Estimated by a model fitted to DFT

Compound; Theory; Remark; W_sep [J m⁻²]
Pm-3m ZrRu(100)/I4/mmm ZrAl3(101) interface; ML-r2SCAN+rVV10; -; 4.93
P42/mnm MoO2(001)/R-3m B(01-12) interface; ML-r2SCAN+rVV10; this method failed a lab check: work of separation; 4.02
P-3m1 TiTe2(0001)/P-3m1 PtSe2(0001) interface; ML-r2SCAN+rVV10; -; 0.38
P-6m2 WN(0001)/P63/mmc AgCoO2(0001) interface; ML-r2SCAN+rVV10; this method failed a lab check: work of separation; 3.04
P63mc GaN(10-10)/Pm-3m CsHgF3(100) interface; ML-r2SCAN+rVV10; -; 2.03
Ir(001) on top of Sr-terminated SrSnO3(010); ML-r2SCAN+rVV10; this method failed a lab check: a work of adhesion's change between two substrates; 1.2
P42/mnm RuO2(101)/R-3m Sr3P2O8(0001) interface; ML-r2SCAN+rVV10; this method failed a lab check: work of separation; 0.66
P42/mnm GeO2(100)/Pm-3m CsAu(110) interface; ML-r2SCAN+rVV10; -; 0.59
P2/c ZnWO4(010)/Fm-3m BaSe(100) interface; ML-r2SCAN+rVV10; -; 0.93
Fm-3m YSe(100)/Fm-3m Yb(110) interface; ML-r2SCAN+rVV10; -; 0.9
P6/mmm ThNi2(10-11)/Pm-3m Mg3NF3(100) interface; ML-r2SCAN+rVV10; this method failed a lab check: work of separation; 1.2
Pmn21 Cu2HgSiS4(010)/P42/mnm MgF2(110) interface; ML-r2SCAN+rVV10; -; 0.46
Fddd TiGe2(001) on Pm-3m ScRh3(111); ML-r2SCAN+rVV10; -; 4.28
I4/mmm Ba2ZnN2(110)/P42/mnm GeO2(110) interface; ML-r2SCAN+rVV10; -; 1.05
Pm-3n Nb3Au(110)/F-43m GaSb(110) interface; ML-r2SCAN+rVV10; this method failed a lab check: work of separation; 2.71
Rh(001) on top of Ru-terminated RuSi(111); ML-r2SCAN+rVV10; this method has passed no lab check, and failed one on pairs that react; 4.11